amorphous Ti67Ge27Ta6 oxide by ML-r2SCAN+rVV10 (remark: a learned potential made the glass) → ΔE_form -2.84 eV atom⁻¹
non-crystalline gallium zinc tungsten oxide (Ga0.48Zn0.47W0.05O1.34) by ML-r2SCAN+rVV10 (remark: a learned potential made the glass) → ΔE_form -1.85 eV atom⁻¹
non-crystalline Se-Sb-Ga (23 at.% Sb and 7 at.% Ga, balance Se) by ML-r2SCAN+rVV10 (remark: a learned potential made the glass) → ΔE_form -0.17 eV atom⁻¹
amorphous Si56Al27B17 oxide by ML-r2SCAN+rVV10 (remark: a learned potential made the glass) → ΔE_form -2.93 eV atom⁻¹